Estimates, from a fitted model

Properties of PrSeCl
ML-estimated electron effective mass: 0.60 m_e